Rough figures, taken from calculations and perturbed at random

compound, symmetry, case, functional, remark, result
hexagonal BN, -, B-site C neighboring N-site O, approximate DFT-HSE06, -, binding energy (positive if they attract) (C_B(-1) + O_N(0) → C_B–O_N(-1)) 1.73 eV
ferroelectric orthorhombic HfO2, -, Hf-site Y neighboring a vacant O site, approximate DFT-HSE06, -, binding energy (positive if they attract) (Y_Hf(-1) + v_O(+2) → Y_Hf–v_O(+1)) 0.94 eV
hafnon (HfSiO4), -, O-site F neighboring a vacant Si site, approximate DFT-HSE06, the host may rearrange around F_O–v_Si(+2); a lower state of F_O–v_Si(+2) may be missing; F_O–v_Si can rearrange into a lower defect; v_Si(+1) can rearrange into a lower defect; the host may rearrange around v_Si(+1); v_Si can rearrange into a lower defect, binding energy (positive if they attract) (F_O(+1) + v_Si(+1) → F_O–v_Si(+2)) 3.23 eV
sinoite (Si2N2O), -, Si-site Al neighboring N on the O site, approximate DFT-HSE06, -, binding energy (positive if they attract) (Al_Si(0) + N_O(0) → Al_Si–N_O(0)) 0.18 eV
ZrSiO4, No. 141, vacant O site neighboring an interstitial H atom, approximate DFT-HSE06, -, binding energy (positive if they attract) (Fermi level at the valence band's top) -0.06 eV
AlN, -, Al-site Ge neighboring Al-site Li, approximate DFT-HSE06, -, binding energy (positive if they attract) (Fermi level at the conduction band's bottom) -0.83 eV
2H-WSe2, -, W-site Re neighboring a vacant W site, approximate DFT-HSE06, at or just beyond a band edge in HSE06, transition level above valence band (-2/-3) 1.21 eV
cubic diamond (C), -, B at a substitutional site neighboring interstitial C, approximate DFT-HSE06, -, transition level above valence band (0/-1) 2.4 eV